Within ML-r2SCAN meta-GGA, B₄Co₇₀Fe₂₁Ga₅ metallic glass (remark: a learned potential made the glass) is found to have an energy of formation of 0.06 eV atom⁻¹.

Within ML-r2SCAN+rVV10, a-Ge₀.₆₄Hf₀.₃₆O₂ (remark: a learned potential made the glass) is found to have an energy of formation of -2.41 eV atom⁻¹.

a-Ta₀.₈₄Ti₀.₁₂Pb₀.₀₄O₂.₃₈ was studied in ML-r2SCAN+rVV10 (remark: a learned potential made the glass), where its energy of formation equals -3.02 eV atom⁻¹.

Within ML-r2SCAN+rVV10, a-H₁₄O₁₄Si₇₂ (mass density 1.908 g cm⁻³) (remark: a learned potential made the glass) is found to have an energy of formation of -0.31 eV atom⁻¹.

Within ML-r2SCAN+rVV10, a-Pb₀.₇₈Sr₀.₂₂O (remark: a learned potential made the glass) is found to have an energy of formation of -1.55 eV atom⁻¹.

Within ML-r2SCAN+rVV10, amorphous Ca84Hf16 oxide (remark: a learned potential made the glass) is found to have an energy of formation of -3.19 eV atom⁻¹.

Within ML-r2SCAN+rVV10, a-Hf₀.₄₈Ti₀.₃₆Sc₀.₁₆O₁.₉₂ (remark: a learned potential made the glass) is found to have an energy of formation of -3.59 eV atom⁻¹.

a-Hf₀.₃₇La₀.₃₁Al₀.₂₅Zr₀.₀₇OxNy (N/(N+O) = 0.64) was studied in ML-r2SCAN+rVV10 (remark: a learned potential made the glass), where its energy of formation equals -2.29 eV atom⁻¹.

a-La₁₁Nb₃Se₈₆ was studied in ML-r2SCAN+rVV10 (remark: a learned potential made the glass), where its energy of formation equals -0.30 eV atom⁻¹.

a-Pb₀.₈₅Sn₀.₁Zr₀.₀₅O₁.₁₅ was studied in ML-r2SCAN+rVV10 (remark: a learned potential made the glass), where its energy of formation equals -1.46 eV atom⁻¹.

Within ML-r2SCAN meta-GGA, Co₅₈Fe₃₁Y₁₁ metallic glass (remark: a learned potential made the glass) is found to have an energy of formation of 0.03 eV atom⁻¹.

amorphous As15Ge53Te32 was studied in ML-r2SCAN+rVV10 (remark: a learned potential made the glass), where its energy of formation equals 0.10 eV atom⁻¹.

Within ML-r2SCAN meta-GGA, amorphous Co52Ni13Zr17Hf18 (remark: a learned potential made the glass) is found to have an energy of formation of -0.14 eV atom⁻¹.

Within ML-r2SCAN+rVV10, a-Se₀.₆Ge₀.₃S₀.₁ (remark: a learned potential made the glass) is found to have an energy of formation of -0.19 eV atom⁻¹.

a-Sn₀.₅₃Hf₀.₂₂In₀.₂W₀.₀₅O₁.₉₅ was studied in ML-r2SCAN+rVV10 (remark: a learned potential made the glass), where its energy of formation equals -2.22 eV atom⁻¹.

amorphous Mg69Si31 oxynitride with 43% N was studied in ML-r2SCAN+rVV10 (remark: a learned potential made the glass), where its energy of formation equals -2.12 eV atom⁻¹.

Within ML-r2SCAN+rVV10, a-Y₀.₄₈Zr₀.₃₆Hf₀.₁₆O₁.₇₆ (remark: a learned potential made the glass) is found to have an energy of formation of -3.77 eV atom⁻¹.

Al₄B₇Cu₁₇Ni₇₂ metallic glass was studied in ML-r2SCAN meta-GGA (remark: a learned potential made the glass), where its energy of formation equals 0.03 eV atom⁻¹.

Within ML-r2SCAN+rVV10, a-P₁₅Si₂₉Ti₅₆ (mass density 2.425 g cm⁻³) (remark: a learned potential made the glass) is found to have an energy of formation of -0.61 eV atom⁻¹.

a-Ag₄₄As₁₁S₃₃Se₁₂ was studied in ML-r2SCAN+rVV10 (remark: a learned potential made the glass), where its energy of formation equals -0.07 eV atom⁻¹.

Within ML-r2SCAN+rVV10, a-Zn₀.₅₅Ge₀.₂₄Si₀.₂₁O₁.₄₅ (remark: a learned potential made the glass) is found to have an energy of formation of -1.98 eV atom⁻¹.

Within ML-r2SCAN+rVV10, a-H₅N₂₃O₆Si₆₆ (mass density 1.570 g cm⁻³) (remark: a learned potential made the glass) is found to have an energy of formation of -0.30 eV atom⁻¹.

Within ML-r2SCAN+rVV10, a-S₆₂Si₂₃Te₁₅ (remark: a learned potential made the glass) is found to have an energy of formation of -0.41 eV atom⁻¹.

Within ML-r2SCAN+rVV10, amorphous Zn60Y27Ga13 oxide (remark: a learned potential made the glass) is found to have an energy of formation of -2.29 eV atom⁻¹.